Estimated by a model fitted to DFT

ML-estimated r2SCAN+rVV10 gives a Sb2TeSe2(0001)/trigonal La2O3(0001) junction a work per unit area to separate the interface into two free surfaces of 0.36 J/m2.
ML-estimated r2SCAN+rVV10 gives a TaB2(10-11)/RuB2(001) junction a work per unit area to separate the interface into two free surfaces of 3.23 J/m2.
ML-estimated r2SCAN+rVV10 gives a CuSe2(101)/PdCu3(111) junction a work per unit area to separate the interface into two free surfaces of 1.75 J/m2.
ML-estimated r2SCAN+rVV10 gives Pm-3m ZrRh3(100) on Pm-3m VTc(110) a work per unit area to separate the interface into two free surfaces of 5.22 J/m2.
ML-estimated r2SCAN+rVV10 predicts that a hexagonal MoTe2(0001)/LiOH(001) junction has a work per unit area to separate the interface into two free surfaces of 0.17 J/m2.
ML-estimated r2SCAN+rVV10 predicts that a ZrMo2(100)/VIr3(100) junction has a work per unit area to separate the interface into two free surfaces of 5.92 J/m2.
ML-estimated r2SCAN+rVV10 predicts that a LaRu2(100)/Hf3Te2(001) junction has a work per unit area to separate the interface into two free surfaces of 1.56 J/m2.
ML-estimated r2SCAN+rVV10 predicts that a Cd(10-10)/ZnAs(010) junction (remark: this method failed a lab check: work of separation) has a work per unit area to separate the interface into two free surfaces of 1.03 J/m2.
ML-estimated r2SCAN+rVV10 predicts that an YGe3(001)/Ti2AlN(0001) junction has a work per unit area to separate the interface into two free surfaces of 3.59 J/m2.
ML-estimated r2SCAN+rVV10 predicts that Cc Cu2GeSe3(010) on F-43m SiGe(110) has a work per unit area to separate the interface into two free surfaces of 1.99 J/m2.
ML-estimated r2SCAN+rVV10 gives a TmTl(110)/tetragonal GeO2(110) junction (remark: this method failed a lab check: work of separation) a work per unit area to separate the interface into two free surfaces of 2.32 J/m2.
ML-estimated r2SCAN+rVV10 predicts that a Ni2Si(001)/TiTc(100) junction has a work per unit area to separate the interface into two free surfaces of 4.78 J/m2.
ML-estimated r2SCAN+rVV10 predicts that an A15 W(100)/In(110) junction has a work per unit area to separate the interface into two free surfaces of 3.03 J/m2.
ML-estimated r2SCAN+rVV10 predicts that a Ti8Se3(001)/ThO2(110) junction (remark: this method failed a lab check: work of separation) has a work per unit area to separate the interface into two free surfaces of 1.26 J/m2.
ML-estimated r2SCAN+rVV10 predicts that a MnPt(110)/TaS2(0001) junction has a work per unit area to separate the interface into two free surfaces of 1.65 J/m2.
ML-estimated r2SCAN+rVV10 predicts that F-43m CdS(110) on I4/mmm La2O2Te(103) has a work per unit area to separate the interface into two free surfaces of 0.69 J/m2.